Machine-learning estimates, not calculations

## film of Fm-3m Fe3Si(110) on Fm-3m ScAs(100)
surrogate r2SCAN+rVV10 results
work per unit area to separate the interface into two free surfaces: 2.3 J/m²

## P6/mmm HfB2(0001) on P42/mnm IrO2(100)
surrogate r2SCAN+rVV10 results
work per unit area to separate the interface into two free surfaces: 5.9 J/m²

## film of Pmmn RuB2(001) on Pnma BiCuS2(001)
surrogate r2SCAN+rVV10 results
remark: this method failed a lab check: work of separation
work per unit area to separate the interface into two free surfaces: 1.9 J/m²

## film of Pm-3m SrHg(110) on Fm-3m Au(100)
surrogate r2SCAN+rVV10 results
work per unit area to separate the interface into two free surfaces: 2.3 J/m²

## film of Cmcm TiSi2(021) on P-6m2 MoP(10-11)
surrogate r2SCAN+rVV10 results
work per unit area to separate the interface into two free surfaces: 3.1 J/m²

## film of I4/mcm Mo5Si3(100) on P4_2/mmc PtS(001)
surrogate r2SCAN+rVV10 results
remark: this method failed a lab check: work of separation
work per unit area to separate the interface into two free surfaces: 2.8 J/m²

## film of Fm-3m Pt(110) on Pnma BaSi2O5(100)
surrogate r2SCAN+rVV10 results
remark: this method failed a lab check: work of separation
work per unit area to separate the interface into two free surfaces: 0.7 J/m²

## P63/mmc CuS(0001) on Pm-3m HoRh(110)
surrogate r2SCAN+rVV10 results
work per unit area to separate the interface into two free surfaces: 3.3 J/m²

## film of P6_3/mmc Zr(10-10) on P6_3/mmc Ti2AlC(0001)
surrogate r2SCAN+rVV10 results
work per unit area to separate the interface into two free surfaces: 3.7 J/m²

## I-42d CuInS2(110) on Fm-3m BaF2(110)
surrogate r2SCAN+rVV10 results
work per unit area to separate the interface into two free surfaces: 0.6 J/m²

## film of P-6m2 MoP(10-10) on R-3 MgPSe3(0001)
surrogate r2SCAN+rVV10 results
remark: this method failed a lab check: work of separation
work per unit area to separate the interface into two free surfaces: 0.3 J/m²

## film of P6_3/mmc TaS2(0001) on P-6m2 WN(10-10)
surrogate r2SCAN+rVV10 results
work per unit area to separate the interface into two free surfaces: 0.7 J/m²

## film of Pm-3m VTc(111) on P-3m1 SiTe2(10-10)
surrogate r2SCAN+rVV10 results
work per unit area to separate the interface into two free surfaces: 3.1 J/m²

## film of P-3m1 Co2AlSi2(11-20) on Fd-3m HfMo2(110)
surrogate r2SCAN+rVV10 results
work per unit area to separate the interface into two free surfaces: 4.2 J/m²

## film of Pm-3m HfIr3(111) on R-3 ZnSnF6(01-12)
surrogate r2SCAN+rVV10 results
remark: this method failed a lab check: work of separation
work per unit area to separate the interface into two free surfaces: 1 J/m²

## film of P4_2/mnm TaO2(110) on P6_422 TaSi2(0001)
surrogate r2SCAN+rVV10 results
work per unit area to separate the interface into two free surfaces: 2 J/m²

## film of Pm-3n Mo3Ga(100) on Fm-3m PbSe(100)
surrogate r2SCAN+rVV10 results
remark: this method failed a lab check: work of separation
work per unit area to separate the interface into two free surfaces: 2 J/m²

## film of R-3m PtCoO2(0001) on I4_1/amd Sn(100)
surrogate r2SCAN+rVV10 results
work per unit area to separate the interface into two free surfaces: 4.2 J/m²

## film of Im-3m Mo(110) on Pm-3n V3Sb(100)
surrogate r2SCAN+rVV10 results
work per unit area to separate the interface into two free surfaces: 4.3 J/m²

## P63/mmc Dy(10-10) on P4/mmm NbRu(110)
surrogate r2SCAN+rVV10 results
work per unit area to separate the interface into two free surfaces: 3.3 J/m²

## Pmmn Cu3Al(100) on Pnma ScAlO3(110)
surrogate r2SCAN+rVV10 results
remark: this method failed a lab check: work of separation
work per unit area to separate the interface into two free surfaces: 1.3 J/m²

## film of Pm-3m HfIr3(110) on Fd-3m Bi2Sn2O7(110)
surrogate r2SCAN+rVV10 results
remark: this method failed a lab check: work of separation
work per unit area to separate the interface into two free surfaces: 3.1 J/m²

## film of Pnma BiF3(101) on P-3m1 SrMg2Sb2(0001)
surrogate r2SCAN+rVV10 results
work per unit area to separate the interface into two free surfaces: 0.9 J/m²

## film of F-43m NiMnSb(111) on C2/m CuAl(001)
surrogate r2SCAN+rVV10 results
work per unit area to separate the interface into two free surfaces: 2.9 J/m²

## film of P4_2/mnm IrO2(110) on P6_3/mmc Mg(10-10)
surrogate r2SCAN+rVV10 results
work per unit area to separate the interface into two free surfaces: 3.7 J/m²

## P63/mmc NbSe2(0001) on P63mc MoN(10-10)
surrogate r2SCAN+rVV10 results
work per unit area to separate the interface into two free surfaces: 1.3 J/m²

## film of Im-3m Mo(100) on P6_3/mmc Zr(0001)
surrogate r2SCAN+rVV10 results
work per unit area to separate the interface into two free surfaces: 4.8 J/m²

## Pm-3m CoAl(100) on C2/m Ni3Sn4(100)
surrogate r2SCAN+rVV10 results
work per unit area to separate the interface into two free surfaces: 4.1 J/m²

## film of Pm-3m MgPd(100) on Pm-3m RbAu(100)
surrogate r2SCAN+rVV10 results
remark: this method failed a lab check: work of separation
work per unit area to separate the interface into two free surfaces: 1.5 J/m²

## Pt3Sn(111)–Si2N2O(110) (sinoite type) interface
surrogate r2SCAN+rVV10 results
remark: this method failed its lab check
reversible work per unit area to separate the interface into two free surfaces: 1.9 J/m²

## film of I4/mmm Ca2ZnN2(001) on P-3m1 SrMg2Bi2(0001)
surrogate r2SCAN+rVV10 results
work per unit area to separate the interface into two free surfaces: 0.9 J/m²

## Cmcm NbB(010) on P3121 GeO2(01-11)
surrogate r2SCAN+rVV10 results
remark: this method failed a lab check: work of separation
work per unit area to separate the interface into two free surfaces: 3.5 J/m²